Q: What does ML-DFT (r2SCAN) give for a CrO$_{9}$V$_{3}$(10$\bar{1}$3) slab (space group P6$_{3}$/mmc)?
A: The ionization potential (IP) is 7.08 eV.

Task: estimate the ML-DFT (r2SCAN) result for a Bi$_{2}$HgO$_{4}$(111) slab (space group Fddd).
Answer: ionization potential (IP) 4.89 eV

Q: What does ML-r²SCAN+rVV10 give for an AsHgP$_{4}$Sc$_{3}$Se$_{3}$(21$\bar{1}$) slab (space group C2)?
A: The ionization potential (IP) is 5.22 eV.

Task: estimate the ML-r²SCAN+rVV10 result for a BeMgP$_{2}$Se$_{6}$(2$\bar{1}$$\bar{1}$2) slab (space group P$\bar{3}$1c).
Answer: ionization potential (IP) 5.92 eV

Q: What does ML-r²SCAN+D4 give for a Hf$_{3}$O$_{3}$S$_{5}$W(211) slab (space group P4/m)?
A: The ionization potential (IP) is 5.41 eV.

Task: estimate the ML-DFT (r2SCAN) result for an At$_{2}$Na$_{4}$O(110) slab (space group I4/mmm).
Answer: ionization potential (IP) 3.94 eV

Task: estimate the ML-r²SCAN+rVV10 result for a lutetium orthovanadate(112) slab (space group I4$_{1}$/amd).
Answer: ionization potential (IP) 7.58 eV

Q: What does ML-r²SCAN+rVV10 give for an ordered BeGe$_{0.5}$Si$_{0.5}$As$_{2}$(102) slab (space group I$\bar{4}$2m)?
A: The ionization potential (IP) is 5.29 eV.

Task: estimate the ML-DFT (r2SCAN) result for the (10-11) F5PbTb surface (space group P3m1) (remark: 4f levels left out).
Answer: ionization potential (IP) 7.75 eV

Q: What does ML-r²SCAN+rVV10 give for the (0001) surface of ZnAl2S4 (space group P-3m1)?
A: The ionization potential (IP) is 5.02 eV.

Task: estimate the ML-r²SCAN+rVV10 result for a Mg$_{2}$Te$_{4}$Th(100) slab (space group Pnma).
Answer: ionization potential (IP) 5.64 eV

Task: estimate the ML-DFT (r2SCAN) result for an AlBaInSe$_{4}$(100) slab (space group I222).
Answer: ionization potential (IP) 6.21 eV

Q: What does ML-DFT (r2SCAN) give for the (010) surface of TlAsSe2 (space group P21/c)?
A: The ionization potential (IP) is 4.97 eV.

Task: estimate the ML-r²SCAN+rVV10 result for a Cl$_{5}$Fr$_{5}$O$_{10}$S$_{2}$Se$_{3}$(001) slab (space group P2$_{1}$/m).
Answer: ionization potential (IP) 5.70 eV

Q: What does ML-r²SCAN+rVV10 give for a Co$_{2}$F$_{6}$Sr(001) slab (space group P$\bar{1}$)?
A: The ionization potential (IP) is 5.35 eV.

Q: What does ML-r²SCAN+rVV10 give for the (211) surface of GeAs2S5 (space group P-1)?
A: The ionization potential (IP) is 6.07 eV.

Q: What does ML-r²SCAN+rVV10 give for a CdGd$_{2}$Se$_{4}$(110) slab (space group Imma)?
A: The ionization potential (IP) is 5.69 eV.

Task: estimate the ML-r²SCAN+rVV10 result for an O$_{6}$PbZr$_{2}$(121) slab (space group Pbcn).
Answer: ionization potential (IP) 6.92 eV

Q: What does ML-r²SCAN+rVV10 give for a N$_{5}$Nb$_{3}$(011) slab (space group Cmcm)?
A: The ionization potential (IP) is 5.98 eV.

Q: What does ML-DFT (r2SCAN) give for a Be$_{2}$H$_{2}$PRb(011) slab (space group Cmcm)?
A: The ionization potential (IP) is 4.47 eV.

Task: estimate the ML-r²SCAN+rVV10 result for a Be$_{2}$O$_{4}$Pd(201) slab (space group Cmmm).
Answer: ionization potential (IP) 6.62 eV

Q: What does ML-DFT (r2SCAN) give for the (100) surface of BaMg2Ti2O7 (space group Imm2)?
A: The ionization potential (IP) is 4.90 eV.

Q: What does ML-DFT (r2SCAN) give for an ordered Mg$_{0.5}$Cd$_{0.5}$Nb$_{2}$O$_{6}$(010) slab (space group Cmmm)?
A: The ionization potential (IP) is 7.46 eV.

Q: What does ML-DFT (r2SCAN) give for a N$_{2}$TeZr$_{2}$(100) slab (space group P4$_{2}$/nmc)?
A: The ionization potential (IP) is 4.56 eV.